A fitted model's guesses for real and hypothetical materials (not simulated directly)

Calculations on crystalline Ti3FeN4 in contact with amorphous Al2O3, with 7 interfacial O atoms per nm² with ML-r²SCAN (remark: a learned potential made the glass; this method failed a lab check) yield an eWF of 5.90 eV.
Calculations on Y5Ta2O12 (C2/m) with ML-r2SCAN and HSE06 yield a low-frequency dielectric constant of 16.3.
Calculations on Ag2SbPSe4 (Imma) with ML-r²SCAN yield a formation energy of -0.07 eV/atom.
Calculations on YSe2S (Cmcm) with ML-r2SCAN+rVV10, from the Fermi surface yield a ⟨ħω_p⟩ of 7.22 eV.